Surrogate-model predictions

crystal, functional, remark, work of separation [J/m²]
NiAl(110) on TiAl-ended Ti3AlN(111) (antiperovskite structure), surrogate r2SCAN+rVV10, "this method has passed no lab check, and failed one on pairs that react", 3.7
Co2Si(100) grown on NbTe2(10-1), surrogate r2SCAN+rVV10, -, 2.2
Ta3B2(100) grown on CoPt(100), surrogate r2SCAN+rVV10, -, 4.7
P-62m Pd2Si(0001) on Pm-3m LaSn3(100), surrogate r2SCAN+rVV10, -, 2.3
Ta3AlC2(0001) grown on Sm2O2Te(103), surrogate r2SCAN+rVV10, this method failed a lab check: work of separation, 2.2
WN(0001) grown on MgF2(100), surrogate r2SCAN+rVV10, this method failed a lab check: work of separation, 0.6
FePt(001) grown on MgAl2C2(10-11), surrogate r2SCAN+rVV10, this method failed a lab check: work of separation, 2.1
R-3 BaSnF6(01-12) on Fm-3m CdO(100), surrogate r2SCAN+rVV10, -, 0.4